Estimates, from a fitted model

ML-estimated work function Φ [eV]:
PbBi$_{0.99}$Sb$_{1.01}$Te$_4$ 5.06
La-Tb-Zn compound La$_{0.8}$Tb$_{0.2}$Zn$_2$ 3.34
CuNi2B2P2O11 5.88
P$_2$S$_3$ 5.16
Sr2C 2.20
Rb3TaSe4 (Pnma) 3.72
Lu$_2$SiB$_{12}$ 4.30
potassium cesium chloride K$_{0.2}$Cs$_{0.8}$Cl (#225) 3.32
TlCr$_{0.63}$Sb$_{0.37}$Te$_2$ (#166) 4.53
Si$_3$O$_4$ 4.47
C$_7$B$_2$I$_2$F$_3$ (#2) 4.89
Mn(GeS$_2$)$_2$ 4.94
W-Pr compound WPr$_2$ (#31) 2.92
Ca3BaSi2 2.82
strontium phosphide Sr$_2$P 2.69
tantalum iron selenide TaFeSe$_4$ 5.16
Sr0.94Eu0.06B5.86 3.18
RuGe0.32Sb2Te0.68 4.84
Cs2.25Ag0.75Sb 2.35
LaO6 5.10
Ti$_{1.007}$S$_{1.98}$Se$_{0.02}$ (#164) 5.86
calcium strontium zirconium oxide Ca$_{0.53}$Sr$_{0.47}$ZrO$_3$ 3.84
scandium carbide ScC$_2$ 4.42
PdSb$_2$O$_4$ 5.29